Rough figures, taken from calculations and perturbed at random

At the approximate HSE06 level, the (C$_{\mathrm{O}}$ + H$_{\mathrm{i}}$) complex in monoclinic hafnia shows a trap level E$_{t}$ − E$_{v}$ (-/+) of 2.89 eV.